Estimates, from a fitted model

# ML-estimated C33 [GPa]; ML-estimated highest optical mode frequency [cm⁻¹]; ML-estimated atomic volume [Å³]; ML-estimated bulk modulus [GPa]
CoO₃Pd₂: 403, 645, 10.91, 190
Mg₀.₀₆₃H₀.₀₀₃₂Zr₀.₀₅₉₉Al₀.₈₇₄N: 326, 858, 10.83, 190
BiTe₀.₄S₀.₆: 43.3, 221, 29.4, 43
Cu₃Mo₅: 376, 297, 14.09, 220
TaAgCl6: 36.6, 367, 25.4, 15
Cl₄LiY: 51, 304, 23.9, 29
Mg₀.₀₅₆Hf₀.₀₅₄₃Zr₀.₀₀₁₇In₀.₈₈₈N (P6₃mc): 226, 671, 15.06, 130
AlMnNb: 230, 400, 14.94, 160
F₂: 11.0, 1108, 15.15, 4.0
Sr3Mg3SnC6O19: 103, 1470, 11.50, 90
Ca₂.₈₂Ba₀.₁₈Ti₂O₇: 245, 801, 12.04, 150
Ge₂MoTm₃: 167, 236, 21.5, 100
Mg₀.₃Mo₄.₇Si₃ (I4/mcm): 393, 493, 14.36, 230
La₂PbPt₂: 126, 149, 24.9, 80
O₆Sr₂TeTi: 202, 779, 13.62, 110
B₈Ir₇Sr₂: 380, 827, 12.85, 230